Ni₆PbTe₂ (space group I4̄m2); ML-r2SCAN meta-GGA; predicted band gap: 0.00 eV
C₁₄H₁₁KO₄ (space group C2/c); ML-r²SCAN+rVV10; energy of formation: -0.35 eV per atom
ordered Sr₀.₅Ca₀.₅P (space group P6̄2m), Se-on-P substitution; ML-r²SCAN+rVV10 with HSE06 band edges (remark: further charges may be stable); transition level above valence band (+1/0): 0.18 eV
C₉H₁₀F₆O₅ (space group P2₁); ML-r²SCAN+rVV10; mean electron mass: 7.2 electron masses
Hf3C (space group P42/n), C and Hf on each other's sites, charge: 0; ML-r2SCAN meta-GGA; energy to exchange two nearby atoms: 9.18 eV
C₁₀H₇FN₂O₂ (space group P2₁), at 300 K; ML-r²SCAN+U; isotopically pure lattice thermal conductivity: 1.54 W/(m K)
amorphous Te-Si-Se (7 at.% Si and 7 at.% Se, balance Te); ML-r²SCAN+D3 (remark: a learned potential made the glass); predicted gap without tail states: 0.93 eV
a-PrSmO₃/Ga₂AsP; ML-r²SCAN with hybrid band edges (remark: a learned potential made the glass; this method failed a lab check; 4f levels left out); electron barrier: 1.29 eV
BiSc₀.₇₅Al₀.₂₅O₃/calcium stannate heterojunction on SrSnO₃(001); an ML model of a dielectric-dependent hybrid + spin-orbit coupling (remark: this method failed a lab check); hole barrier from the first layer into the second: 1.47 eV
C3H5KO4 (space group P21/c), (001) surface; ML-r2SCAN meta-GGA; ionization potential: 5.87 eV
Sr5V3O12F (space group P63/m); ML-r2SCAN meta-GGA; mean electron mass: 17.6 electron masses
amorphous zinc aluminum silicon tin oxide (Al/(Zn+Al+Si+Sn) = 0.18, Si/(Zn+Al+Si+Sn) = 0.17, Sn/(Zn+Al+Si+Sn) = 0.13); ML-r²SCAN+rVV10 (remark: a learned potential made the glass); Young's modulus: 102 GPa
film of HfPt₃ on boron arsenide (110); ML-r2SCAN meta-GGA; interface energy: 1.68 J/m²
antimony(0001)/single-layer platinum diselenide junction; ML-r²SCAN+rVV10 with HSE06 band edges (remark: this method failed a lab check); electron barrier: 0.41 eV
Tl₈Ge₇TeAs₈ (space group P4mm); ML-r²SCAN+rVV10; plasma frequency: 2.08 eV
CdMo4S8 (space group P63/mmc); ML-r2SCAN meta-GGA; predicted band gap: 0.59 eV
K₂Ag₄Te₃ (space group C2/m), neutral Ag-site vacancy, Ag-rich; ML-r2SCAN meta-GGA; defect formation energy: 0.10 eV
CeMn₄B (space group Pm); ML-r2SCAN meta-GGA; energy of formation: -0.10 eV per atom
CaLuO(BO₃) (space group Pnma); ML-r2SCAN meta-GGA; hole mass: 2.66 m_e
GdTi(BO₃)₂ (space group P1̄), B vacancy hopping, ion charge: 1, path: the easiest; ML-r²SCAN+U on a learned potential's paths; migration barrier: 2.05 eV
Mg₂Mn₃Al₃Ga₅Cu₂ (space group P1); ML-r2SCAN meta-GGA; bulk modulus: 80 GPa
indium phosphide/MgS₀.₅₆₂₅Se₀.₁₈₇₅Te₀.₂₅ heterojunction on In₀.₅Ga₀.₅As(001); ML-HSE06 + spin-orbit coupling (remark: this method failed a lab check); hole barrier from the first layer into the second: 0.73 eV
ordered In₂Te₀.₅S₂.₅ (space group Pmmn); ML-r2SCAN meta-GGA; electronic permittivity by r2SCAN: 7.61
titanium cobalt antimonide (110) covered by barium germanate (001); ML-r²SCAN+rVV10 with HSE06 band edges; valence offset (film less substrate): -4.09 eV
gold(111)–B-ended vanadium diboride (0001) interface; ML-r²SCAN+rVV10 (remark: this method failed a lab check); work of separation: 2.31 J/m²
Pd (space group C2/m), dilute La impurity; ML-r²SCAN+rVV10; heat of solution from its element: -2.77 eV
Cs2PbS3 (space group C2/m), (001) surface; ML-r2SCAN meta-GGA; surface energy: 0.14 J/m²
BaCa2P2 (space group I4/mmm), (103) surface; ML-r2SCAN meta-GGA; adsorption energy of F by r2SCAN: -1.90 eV
amorphous Fe-Se-Te (41 at.% Se and 13 at.% Te, balance Fe); ML-r²SCAN with HSE06's shift (remark: a learned potential made the glass; this method failed a lab check); predicted Tauc gap: 1.66 eV
BaSr₃ScTaO₈ (space group Cmmm); ML-r²SCAN+U; shear modulus: 74 GPa
Cu2ZnGeSeS3 (space group Cm), interstitial Ni; an ML model of the study of a defect (r²SCAN, against HSE06's band edges) (remark: further charges may be stable); defect's formation energy in mid-gap, under the growth that favours it: 2.05 eV
Pbam PbZrO3(011) on P4/nmm SrHBr(001); ML-r²SCAN+rVV10 (remark: this method failed a lab check); work of separation: 0.37 J/m²